Machine-learning estimates for real and hypothetical materials.

According to ML-r2SCAN+rVV10, orthorhombic InMn2Te5Ti [Cmcm, No. 63] has an elastic modulus c13 of 21 GPa.